Surrogate-model predictions

β′-TaRu(101) on top of chalcopyrite silver aluminum telluride (110) by estimated r2SCAN+rVV10 (remark: this method failed a lab check: work of separation) → ideal work of separation (W_sep) 2 J m-2
hexagonal ruthenium(0001) on top of cubic trimolybdenum silicide (100) by estimated r2SCAN+rVV10 → ideal work of separation (W_sep) 4.9 J m-2
rhombohedral bismuth(0001) on top of cubic tantalum carbide (100) by estimated r2SCAN+rVV10 → ideal work of separation (W_sep) 0.8 J m-2
Fm-3m NbN(100) on Ima2 Ba2In2O5(100) by estimated r2SCAN+rVV10 (remark: this method failed a lab check: work of separation) → ideal work of separation (W_sep) 2.4 J m-2
Fm-3m HfC(100) on P42/mnm MnF2(100) by estimated r2SCAN+rVV10 (remark: this method failed a lab check: work of separation) → ideal work of separation (W_sep) 1.3 J m-2
1T-PtTe2(0001) on top of bcc sodium(110) by estimated r2SCAN+rVV10 → ideal work of separation (W_sep) 1 J m-2
η′-Cu6Sn5(100) on top of silica(100) (I-42d) by estimated r2SCAN+rVV10 (remark: this method failed a lab check: work of separation) → ideal work of separation (W_sep) 1.8 J m-2
rock-salt sodium iodide (100) on top of cubic cadmium selenide (100) by estimated r2SCAN+rVV10 → ideal work of separation (W_sep) 0.4 J m-2
R-3c Zr3O(0001) on R-3m Ba3V2O8(0001) by estimated r2SCAN+rVV10 (remark: this method failed a lab check: work of separation) → ideal work of separation (W_sep) 0.5 J m-2
monoclinic Hf2Te(001) on top of tetragonal InGaSb2(100) [zincblende (110)] by estimated r2SCAN+rVV10 (remark: this method failed a lab check: work of separation) → ideal work of separation (W_sep) 0.7 J m-2
cubic MgPd(100) on top of tetragonal ditantalum silicide (211) by estimated r2SCAN+rVV10 → ideal work of separation (W_sep) 3.6 J m-2
cubic lead selenide (100) on top of chalcopyrite copper indium telluride (110) by estimated r2SCAN+rVV10 → ideal work of separation (W_sep) 0.4 J m-2
hexagonal palladium monotelluride (10-10) on top of cubic BaNbO3(100) by estimated r2SCAN+rVV10 → ideal work of separation (W_sep) 1.2 J m-2
A15 Nb3Au(110) on top of tetragonal bismuth oxyfluoride (001) by estimated r2SCAN+rVV10 (remark: this method failed a lab check: work of separation) → ideal work of separation (W_sep) 2 J m-2
cubic LiZn(111) on top of cubic cobalt monosilicide (100) by estimated r2SCAN+rVV10 → ideal work of separation (W_sep) 2.1 J m-2
tetragonal dititanium nitride (210) on top of B2 ErMg(110) by estimated r2SCAN+rVV10 → ideal work of separation (W_sep) 2.7 J m-2
Ia-3 Pr2O3(110) on P-43m Cu3TaSe4(110) by estimated r2SCAN+rVV10 → ideal work of separation (W_sep) 1.1 J m-2
Pm-3n Nb3Pt(110) on P-3m1 Ti2O(0001) by estimated r2SCAN+rVV10 → ideal work of separation (W_sep) 5 J m-2
trigonal dititanium oxide (0001) on top of PbFCl-type calcium hydride bromide (001) by estimated r2SCAN+rVV10 (remark: this method failed a lab check: work of separation) → ideal work of separation (W_sep) 0.4 J m-2
Pm-3n V3Sn(100) on P-31m SrSb2O6(10-12) by estimated r2SCAN+rVV10 (remark: this method failed a lab check: work of separation) → ideal work of separation (W_sep) 3.2 J m-2
monoclinic Hf2Te(100) on top of hexagonal Ti3Se4(10-10) by estimated r2SCAN+rVV10 → ideal work of separation (W_sep) 1.8 J m-2
trigonal IrGe4(10-11) on top of tetragonal hafnium dihydride (101) by estimated r2SCAN+rVV10 → ideal work of separation (W_sep) 1.9 J m-2
Mo-terminated molybdenum diboride (0001)–copper(111) interface by estimated r2SCAN+rVV10 (remark: this method has passed no lab check, and failed one on pairs that react) → separation work 4 J m-2
palladium silicide (0001)–zinc(0001) interface by estimated r2SCAN+rVV10 (remark: this method has passed no lab check, and failed one on pairs that react) → separation work 2.1 J m-2
tetragonal tantalum dioxide (110) on top of rhombohedral SrSn2As2(0001) by estimated r2SCAN+rVV10 → ideal work of separation (W_sep) 0.6 J m-2
tetragonal ditungsten boride (001) on top of tetragonal barium ditelluride (101) by estimated r2SCAN+rVV10 (remark: this method failed a lab check: work of separation) → ideal work of separation (W_sep) 2.6 J m-2
tetragonal Ca3BN3(110) on top of cubic magnesium stannide (111) by estimated r2SCAN+rVV10 → ideal work of separation (W_sep) 1.4 J m-2
Pnma SnS(100) on R-3m Sr2NI(10-14) by estimated r2SCAN+rVV10 → ideal work of separation (W_sep) 0.7 J m-2
Pm-3m PrHg(110) on Fm-3m PbSe(110) by estimated r2SCAN+rVV10 (remark: this method failed a lab check: work of separation) → ideal work of separation (W_sep) 1.3 J m-2
orthorhombic gadolinium aluminate (110) on top of trigonal MgBe2N2(0001) by estimated r2SCAN+rVV10 → ideal work of separation (W_sep) 1.3 J m-2
cubic ZrRu(100) on top of titanium disilicide (010) (Fddd) by estimated r2SCAN+rVV10 → ideal work of separation (W_sep) 4.5 J m-2
β-WP2(010) on top of hexagonal strontium(10-11) by estimated r2SCAN+rVV10 → ideal work of separation (W_sep) 2 J m-2